{"compound": "MnO4Rh2", "space_group": "I41/amd, No. 141", "method": "ML-r2SCAN+U", "inverse volume compressibility [GPa]": 180}
{"compound": "CdFr2O14Se4Zn3", "space_group": "C2/c, No. 15", "method": "ML-r2SCAN", "inverse volume compressibility [GPa]": 33}